Sn(100)/1L arsenene contact | ML-r2SCAN+rVV10 with HSE06 band edges (remark: this method failed a lab check) | φBn 0.70 eV
VTe₂/1L MoSSe (Se side down) contact | ML-r2SCAN+rVV10 with HSE06 band edges (remark: this method failed a lab check) | φBn 1.19 eV
Al(110)/1L α-In₂Se₃ (tetrahedral In down) contact | ML-r2SCAN+rVV10 with HSE06 band edges (remark: this method failed a lab check) | φBn 0.15 eV
Hf(10-10)/1L MoSSe (Se side down) contact | ML-r2SCAN+rVV10 with HSE06 band edges (remark: this method failed a lab check) | φBn 0.87 eV